# Predictions of a model fitted to DFT (not simulated directly)

We ran ML-r2SCAN+rVV10 on bilayer Ni2AlS2 (remark: this method failed a lab check) and found that its work of separation is 0.392 J/m².

When amorphous Ca84Zr8Mg8 is calculated with ML-r²SCAN (remark: a learned potential made the glass), the formation energy is 0.10 eV/atom.

We ran an ML model of a dielectric-dependent hybrid+SOC on the BaZrO3/SrHf0.75Zr0.25O3 heterojunction on a (001) BaZrO3 substrate (remark: this method failed a lab check) and found that its electron barrier from the first layer into the second is 0.76 eV.

When In4Tc6Rh3O20 [P-31m] is calculated with ML-r²SCAN, the formation energy is -1.45 eV/atom.

We ran ML-r2SCAN+rVV10 on the (0 1 1) surface plane of LaY3Se6 (lanthanum yttrium selenide) [P2_1/m] (from the bulk band edges) and found that its ionization energy is 5.87 eV.

We ran ML-r2SCAN+rVV10 with HSE06 band edges on Pt3Sn(111) deposited on WO3(−101) and found that its electron barrier is 0.09 eV.

When amorphous Ta53Al47 oxide is calculated with ML-r²SCAN (remark: a learned potential made the glass), the formation energy is -3.01 eV/atom.

We ran ML-r2SCAN+rVV10 with HSE06 band edges on BaZrO3(110) deposited on InS(010) and found that its valence offset (film less substrate) is -2.09 eV.